Values estimated by a neural network for materials that may not exist:

compound	space group	case	theory	remark	result
ErNiSb2	P4/nmm	-	ML-r2SCAN	-	interband ε$_2$ averaged over 800–2500 nm 38.6
CsTlGeSeS$_2$	C2/m, No. 12	-	ML-r2SCAN and r2SCAN+rVV10	-	highest LO frequency of the IR-active modes 415 cm-1
Y$_4$Sc$_7$Al$_2$Ag$_4$Au$_3$	P3m1, No. 156	-	ML-r2SCAN	-	real relative permittivity (n² − k²) at 633 nm -3.2
Nd2Sc4Co13	R3m	neutral Co vacancy	ML-r2SCAN	4f moments left out	net magnetic moment of the vacancy supercell relative to the pristine supercell -1.202 μB
HgCoS2	P-4m2	-	ML-PBEsol	-	magnetization M 0.000 μB per atom
Cu3ReSe2S2	Cmm2	-	ML-r2SCAN	-	maximum longitudinal piezoelectric voltage coefficient 48 mV m/N
Sc$_3$BC$_4$	P1, No. 1	-	ML-r2SCAN	-	universal elastic anisotropy (A$_U$) 0.31
NbRhBe$_3$	Cmcm, No. 63	-	ML-r2SCAN	-	ħω_p,min 2.88 eV
Rh$_2$P/Si(001), with In segregation	-	-	ML-r2SCAN with HSE06 band edges	this method failed a lab check	p-type Schottky barrier 0.57 eV
C$_{12}$F$_{18}$Au$_4$	P2$_1$/c, No. 14	-	ML-r2SCAN+rVV10 shifted to the HSE06 gap	-	absorption coefficient at 589 nm from direct transitions 0.0 per μm
WGe2 on ZnO(10-10)	-	-	ML-r2SCAN with HSE06 band edges	this method failed a lab check	p-type Schottky barrier 2.51 eV
Ag$_3$Ba$_2$B$_6$O$_{12}$F	P6$_3$/m, No. 176	-	ML-r2SCAN + spin-orbit coupling	-	energy separation of the spin-split valence bands 0.00 meV
(100)-oriented CuS$_2$O$_7$ surface	P2$_1$/c, No. 14	-	ML-r2SCAN	-	estimated surface band gap 1.24 eV
SrGaBO$_4$	R3m, No. 160	evaluated at temperature T = 300 K	ML-r2SCAN	-	lattice thermal conductivity (k$_L$) 1.90 W m⁻¹ K⁻¹
SrCaLuRuO$_6$	Pc, No. 7	-	ML-r2SCAN shifted to the HSE06 gap	-	real refractive index (589 nm) 2.40
TlCl(100)/BaSiN$_2$(010) heterostructure	-	-	ML-r2SCAN+rVV10 with HSE06 band edges	-	conduction band discontinuity ΔE$_c$ (positive if higher in TlCl) -3.29 eV
Sc$_2$SnO$_5$	Cmcm, No. 63	antisite Sn on the Sc sublattice, at the chemical potential limit most favorable to the defect	ML-r2SCAN with HSE06 band edges	further charges may be stable	formation energy at the VBM for charge state +1 -3.33 eV
KUTaO$_6$	Imma, No. 74	-	ML-r2SCAN shifted to the HSE06 gap + spin-orbit coupling	-	RI (long-wavelength limit) 1.96
Hf$_3$AlN(001) grown on SrBi$_2$Ta$_2$O$_9$(100)	-	-	ML-r2SCAN+rVV10	-	smallest cross-interface atomic separation 1.92 angstrom
Ag18Ac5RuSe18	P1	-	ML-r2SCAN+rVV10	-	energy of the lowest non-ferromagnetic order relative to the ferromagnetic state -1 meV per magnetic atom
SI2O6	C2/c	-	ML-r2SCAN+rVV10 and r2SCAN	-	IR intensity of the most intense mode 2765 km/mol
Na$_2$WCl$_6$	R3, No. 146	-	ML-r2SCAN	-	E-modulus 16.0 GPa
Rb$_2$(OH)I	P-4, No. 81	-	ML-r2SCAN + spin-orbit coupling	-	k-linear conduction-band spin-splitting coefficient 0.0667 eV Å
La$_2$MgO$_2$S$_2$	P3c1, No. 158	-	ML-r2SCAN shifted to the HSE06 gap	-	Abbe value 22.8